Estimated by a model fitted to DFT

## tetragonal Hf2Ge (112) grown on hexagonal ZrTe (10-10)
ML-predicted r2SCAN+rVV10 results
work of separation (WoS): 1.42 J m-2

## P-6m2 NbN(10-10) on Fm-3m Al(110)
ML-predicted r2SCAN+rVV10 results
work of separation (WoS): 2.37 J m-2

## Pt (001)/Zr-terminated SrZrO3 (010) interface
ML-predicted r2SCAN+rVV10 results
remark: this method failed a lab check: a work of adhesion's change between two substrates
interfacial cleavage energy: 1.59 J m-2

## Cr (110)/B-terminated TiB2 (0001) interface
ML-predicted r2SCAN+rVV10 results
remark: this method has passed no lab check, and failed one on pairs that react
interfacial cleavage energy: 5.52 J m-2

## cubic V3Sb (110) grown on cubic YNi2 (110)
ML-predicted r2SCAN+rVV10 results
work of separation (WoS): 4.43 J m-2

## Sn (100)/Ta-terminated Ta2AlC (0001) interface
ML-predicted r2SCAN+rVV10 results
remark: this method has passed no lab check, and failed one on pairs that react
interfacial cleavage energy: 3.15 J m-2

## hexagonal Zr5Al3C (0001) grown on cubic CdS (111)A
ML-predicted r2SCAN+rVV10 results
remark: this method failed a lab check: work of separation
work of separation (WoS): 2.16 J m-2

## hexagonal Zn (0001) grown on tetragonal TaP (103)
ML-predicted r2SCAN+rVV10 results
work of separation (WoS): 1.38 J m-2

## monoclinic MgV2O6 (001) grown on tetragonal Ca4As2O (001)
ML-predicted r2SCAN+rVV10 results
work of separation (WoS): 1.61 J m-2

## hexagonal BaAgSb (10-10) grown on orthorhombic CsCuO (100)
ML-predicted r2SCAN+rVV10 results
work of separation (WoS): 0.68 J m-2

## trigonal NiTe2 (0001) grown on monoclinic ZnWO4 (110)
ML-predicted r2SCAN+rVV10 results
remark: this method failed a lab check: work of separation
work of separation (WoS): 0.42 J m-2

## Fm-3m Ca(111) on R-3m RbLuS2(0001)
ML-predicted r2SCAN+rVV10 results
remark: this method failed a lab check: work of separation
work of separation (WoS): 0.17 J m-2

## monoclinic Cu2GeS3 (010) grown on cubic MnS (100)
ML-predicted r2SCAN+rVV10 results
work of separation (WoS): 0.75 J m-2

## Sn (100)/Re-terminated ReB2 (0001) interface
ML-predicted r2SCAN+rVV10 results
remark: this method has passed no lab check, and failed one on pairs that react
interfacial cleavage energy: 3.11 J m-2

## Tl (0001)/BaWO4 (101) interface
ML-predicted r2SCAN+rVV10 results
remark: this method failed a lab check: a work of adhesion's change between two substrates
interfacial cleavage energy: 0.44 J m-2

## Pm-3m RuAl(110) on P-3m1 MgCl2(0001)
ML-predicted r2SCAN+rVV10 results
remark: this method failed a lab check: work of separation
work of separation (WoS): 0.26 J m-2

## trigonal GeO2 (10-10) grown on monoclinic HfZrO4 (102) [ferroelectric hafnia (210)]
ML-predicted r2SCAN+rVV10 results
work of separation (WoS): 2.89 J m-2

## P63/mcm Ti5Si3(10-11) on Pm-3m LaCd(100)
ML-predicted r2SCAN+rVV10 results
work of separation (WoS): 2.59 J m-2

## tetragonal SrHCl (001) grown on cubic Rb2Se (111)
ML-predicted r2SCAN+rVV10 results
work of separation (WoS): 0.14 J m-2

## tetragonal IrO2 (101) grown on hexagonal Ti2InN (0001)
ML-predicted r2SCAN+rVV10 results
work of separation (WoS): 6.64 J m-2

## rhombohedral Ba3V2O8 (0001) grown on cubic Na2Se (111)
ML-predicted r2SCAN+rVV10 results
work of separation (WoS): 0.58 J m-2

## cubic Si (100) grown on tetragonal CdZnTe2 (001) [zincblende (100)]
ML-predicted r2SCAN+rVV10 results
work of separation (WoS): 1.1 J m-2

## cubic NdB6 (111) grown on rhombohedral La4Ti3O12 (0001)
ML-predicted r2SCAN+rVV10 results
remark: this method failed a lab check: work of separation
work of separation (WoS): 1.48 J m-2

## Pm-3m ZrRh3(100) on F-43m AlAs(100)
ML-predicted r2SCAN+rVV10 results
remark: this method failed a lab check: work of separation
work of separation (WoS): 3.79 J m-2

## tetragonal MoB (001) grown on tetragonal ScVO4 (110)
ML-predicted r2SCAN+rVV10 results
remark: this method failed a lab check: work of separation
work of separation (WoS): 1.3 J m-2

## P-3c1 Mg4Ta2O9(0001) on P63mc BeO(0001)B
ML-predicted r2SCAN+rVV10 results
work of separation (WoS): 2.04 J m-2

## RuAl (110)/N-terminated tungsten carbide-type TaN (10−12) interface
ML-predicted r2SCAN+rVV10 results
remark: this method has passed no lab check, and failed one on pairs that react
interfacial cleavage energy: 2.79 J m-2

## rhombohedral Y2C (0001) grown on cubic YH2 (110)
ML-predicted r2SCAN+rVV10 results
work of separation (WoS): 1.35 J m-2

## cubic YB12 (100) grown on cubic MgIn2S4 (100)
ML-predicted r2SCAN+rVV10 results
remark: this method failed a lab check: work of separation
work of separation (WoS): 1.26 J m-2

## Ir (001)/CaF2 (110) interface
ML-predicted r2SCAN+rVV10 results
remark: this method failed a lab check: a work of adhesion's change between two substrates
interfacial cleavage energy: 0.65 J m-2

## P-31m BaSb2O6(10-11) on R-3 ZnTiO3(10-14)
ML-predicted r2SCAN+rVV10 results
work of separation (WoS): 1.22 J m-2

## Rh (001)/4H-type SiC (11−20) interface
ML-predicted r2SCAN+rVV10 results
remark: this method failed its lab check
interfacial cleavage energy: 4.3 J m-2